Estimated by a model fitted to DFT

{"formula": "tetragonal Mo3B2(100)/tetragonal Mn2Au(110) junction", "xc": "estimated r2SCAN+rVV10", "work of separation W_sep [J/m²]": 3.56}
{"formula": "bcc Nb(110)/orthorhombic Rh2O3(001) junction", "xc": "estimated r2SCAN+rVV10", "remark": "this method failed a lab check: work of separation", "work of separation W_sep [J/m²]": 5.12}
{"formula": "orthorhombic Mo2C(010)/fcc Rh(111) junction", "xc": "estimated r2SCAN+rVV10", "work of separation W_sep [J/m²]": 5.12}
{"formula": "hexagonal CrSb(0001)/rhombohedral InSe(0001) junction", "xc": "estimated r2SCAN+rVV10", "remark": "this method failed a lab check: work of separation", "work of separation W_sep [J/m²]": 1.69}
{"formula": "P-3m1 Ti2O(0001) on Pm-3m CuAu3(111)", "xc": "estimated r2SCAN+rVV10", "work of separation W_sep [J/m²]": 4.43}
{"formula": "cubic LaRh2(110)/α-Al(100) junction", "xc": "estimated r2SCAN+rVV10", "work of separation W_sep [J/m²]": 3.55}
{"formula": "orthorhombic Sr3Sn2O7(100)/orthorhombic CsPbBr3(010) junction", "xc": "estimated r2SCAN+rVV10", "work of separation W_sep [J/m²]": 0.85}
{"formula": "hexagonal Ti2AlC(0001)/monoclinic TaSe3(10-1) junction", "xc": "estimated r2SCAN+rVV10", "work of separation W_sep [J/m²]": 2.71}
{"formula": "CrB-type TaB(010)/cubic Y2Ti2O7(100) junction", "xc": "estimated r2SCAN+rVV10", "remark": "this method failed a lab check: work of separation", "work of separation W_sep [J/m²]": 2.15}
{"formula": "δ-ZnCl2(110)/hexagonal BaAgSb(10-12) junction", "xc": "estimated r2SCAN+rVV10", "work of separation W_sep [J/m²]": 0.88}
{"formula": "monoclinic MoO2(100)/cubic TiIr3(111) junction", "xc": "estimated r2SCAN+rVV10", "work of separation W_sep [J/m²]": 2.84}
{"formula": "cementite-type Cr3C(001)/orthorhombic BaBr2(101) junction", "xc": "estimated r2SCAN+rVV10", "remark": "this method failed a lab check: work of separation", "work of separation W_sep [J/m²]": 0.91}
{"formula": "orthorhombic Cu3Sn(001)/cubic Ca(100) junction", "xc": "estimated r2SCAN+rVV10", "work of separation W_sep [J/m²]": 1.74}
{"formula": "P21/m TaS3(10-1) on R-3m RbNdS2(10-14)", "xc": "estimated r2SCAN+rVV10", "remark": "this method failed a lab check: work of separation", "work of separation W_sep [J/m²]": 0.36}
{"formula": "spinel Ag2MoO4(111)/trigonal MgAl2C2(0001) junction", "xc": "estimated r2SCAN+rVV10", "work of separation W_sep [J/m²]": 1.31}
{"formula": "InSe(0001) (P63/mmc)/hexagonal PbI2(0001) [4H polytype] junction", "xc": "estimated r2SCAN+rVV10", "work of separation W_sep [J/m²]": 0.16}
{"formula": "orthorhombic V2C(111)/rock-salt CdO(100) junction", "xc": "estimated r2SCAN+rVV10", "remark": "this method failed a lab check: work of separation", "work of separation W_sep [J/m²]": 2.92}
{"formula": "kagome CoSn(10-10)/ε-GaSe(0001) junction", "xc": "estimated r2SCAN+rVV10", "remark": "this method failed a lab check: work of separation", "work of separation W_sep [J/m²]": 0.63}
{"formula": "I4/mmm MoSi2(001) on I41md NbAs(001)", "xc": "estimated r2SCAN+rVV10", "work of separation W_sep [J/m²]": 4.34}
{"formula": "R-3m PdCoO2(0001) on Imm2 Cu2GeTe3(121)", "xc": "estimated r2SCAN+rVV10", "work of separation W_sep [J/m²]": 2.95}
{"formula": "hexagonal Ru(0001)/trigonal SiO2(10-11) junction", "xc": "estimated r2SCAN+rVV10", "remark": "this method failed a lab check: work of separation", "work of separation W_sep [J/m²]": 2.36}
{"formula": "R-3m B6P(0001) on P63/mmc MoTe2(0001)", "xc": "estimated r2SCAN+rVV10", "work of separation W_sep [J/m²]": 0.81}
{"formula": "hexagonal NbAu2(10-11)/tetragonal AgAlSe2(110) junction", "xc": "estimated r2SCAN+rVV10", "remark": "this method failed a lab check: work of separation", "work of separation W_sep [J/m²]": 1.52}
{"formula": "tetragonal Hf2Si(001)/cubic YP(100) junction", "xc": "estimated r2SCAN+rVV10", "work of separation W_sep [J/m²]": 2.61}
{"formula": "cubic RbGeI3(100)/orthorhombic FeSe2(101) junction", "xc": "estimated r2SCAN+rVV10", "work of separation W_sep [J/m²]": 0.38}
{"formula": "cementite-type Cr3C(010)/bcc Nb(110) junction", "xc": "estimated r2SCAN+rVV10", "work of separation W_sep [J/m²]": 5.33}
{"formula": "P-3m1 HfTe2(0001) on Fm-3m Co(110)", "xc": "estimated r2SCAN+rVV10", "work of separation W_sep [J/m²]": 1.32}
{"formula": "cubic LaB6(111)/trigonal Ti3O(0001) junction", "xc": "estimated r2SCAN+rVV10", "work of separation W_sep [J/m²]": 3.32}
{"formula": "Cmcm Pd3S(001) on P4/mmm CoPt(001)", "xc": "estimated r2SCAN+rVV10", "work of separation W_sep [J/m²]": 3.57}
{"formula": "orthorhombic Pd3Te2(010)/L21 Co2FeAl(100) junction", "xc": "estimated r2SCAN+rVV10", "work of separation W_sep [J/m²]": 3.42}
{"formula": "cubic BaNbO3(100)/marcasite-type CuSe2(010) junction", "xc": "estimated r2SCAN+rVV10", "work of separation W_sep [J/m²]": 1.4}
{"formula": "cubic MgAg(100)/orthorhombic Pt2Ge3(001) junction", "xc": "estimated r2SCAN+rVV10", "work of separation W_sep [J/m²]": 2.27}